Machine-learning estimates, not calculations

ML-estimated r²SCAN+rVV10 run on Cu(111) on CaSnO3(001) (orthorhombic perovskite structure) (remark: this method failed a lab check: a work of adhesion's change between two substrates) finished: ideal work of separation = 1.45 J m-2